crystal, space group, case, method, remark, result
Li2BeSiSe4, I-42m, Br on Se's site, ML-DD-RSH-CAM, further charges may be stable, transition level below conduction band (0/-1) 0.9 eV
Ag₂GeSSe₂, No. 36, -, ML-DFT-r2SCAN, -, bulk over shear modulus 4.0
Au₉Ca₄GeInLa₂, No. 194, -, ML-DFT-r2SCAN, -, resistivity times mean free path along best axis 20 ×10⁻¹⁶ Ω m²
Li4C4Sb, P21/m, -, ML-DFT-r2SCAN, -, elastic constant (C13) 14 GPa
defect chalcopyrite Al₂HgTe₄, -, -, ML-r2SCAN and r2SCAN+rVV10, -, refractive index 2.9
SrZr2O5, P-1, "(110) surface, from the bulk band edges", ML-DFT-r2SCAN, -, electron affinity 1.6 eV
non-crystalline As₄₇Ge₂₀Sb₉Si₂₄, -, -, ML-r2SCAN+rVV10, a learned potential made the glass, mean coordination 4
P6AuLi, Fm-3m, -, ML-DFT-r2SCAN, -, cohesive energy 3.3 eV/atom
B₂Mg₉N₄Ta₂Te₁₂Ti₄, No. 2, -, ML-DFT-r2SCAN, -, bulk over shear modulus 1.7
hexagonal dihafnium sulfide (0001) on tetragonal Ga₂AsP (100) [zincblende (110)], -, -, ML-r2SCAN+rVV10, -, interface dipole 0.0 eV
cobalt carbide Co₈C, No. 164, -, ML-DFT-r2SCAN, -, lead of parallel spins over the best other order 60 meV per magnetic atom
Cr₃Mg₃O₁₂RbTl₂, No. 11, -, ML-r2SCAN+U shifted to the HSE06 gap, -, birefringence at 589 nm 0.24
I₁₀K₃NRe₂, No. 139, -, ML-r2SCAN+rVV10, -, distance to the next valence band of its spin 0.01 eV
palladium rhodium oxide Pd₂Rh₂O₇, No. 227, -, ML-r2SCAN+U, -, reflectance (dip in reflectance) 25 %
intermetallic Mg₄ZnPd₃, No. 123, -, ML-DFT-r2SCAN, -, interband ε2 (1 eV) 28
O₁₂RbSe₂V₃, No. 173, -, ML-r2SCAN + spin-orbit coupling, -, conduction spin splitting 0 meV